## Er$_{3}$P$_{4}$Pd$_{7}$ (#12)
ML-r²SCAN results
mean sound speed: 2.7 km/s

## CuHgMg$_{2}$Sb$_{4}$ (#121)
ML-r²SCAN results
mean sound speed: 1.5 km/s

## Sc4Pt2ZnAl (R-3m)
ML-r²SCAN results
mean sound speed: 2.7 km/s

## As$_{3}$Bi$_{9}$Ca$_{2}$Se (#121)
ML-r²SCAN+rVV10 results
mean sound speed: 1.4 km/s

## Ag$_{3}$DySe$_{3}$ (#148)
ML-r²SCAN results
mean sound speed: 1.8 km/s

## Y<sub>2</sub>MnAl<sub>3</sub> (R-3m, #166)
ML-r²SCAN results
mean sound speed: 4.2 km/s

## S$_{2}$TeTm$_{2}$ (#71)
ML-r²SCAN results
mean sound speed: 2.4 km/s

## La2O2Se (P-3m1)
ML-r²SCAN results
mean sound speed: 3.2 km/s

## HgO$_{5}$Ti$_{2}$ (#55)
ML-r²SCAN+U results
mean sound speed: 3.2 km/s

## TiCoC (P-62m)
ML-r²SCAN results
mean sound speed: 5.6 km/s

## Ba<sub>2</sub>PdZn<sub>6</sub>Ge (R-3m, #166)
ML-r²SCAN results
mean sound speed: 2.2 km/s

## PtRuScSn (#119)
ML-r²SCAN results
mean sound speed: 3.1 km/s